Surrogate-model predictions

HfO2 in Pca21, Te on O's site next to interstitial Na by ML-predicted HSE (remark: shallow levels aren't counted) → charge-state transition level (+7/+5) referenced to the VBM 0.56 eV
4H-SiC, pair made of an Al substitutional on Si and an I substitutional on C (AlSi–IC) by ML-predicted HSE → E_bind for Al_Si[-1] + I_C[0] -> (Al_Si–I_C)[-1] (energy cost of separating the pair) 0.75 eV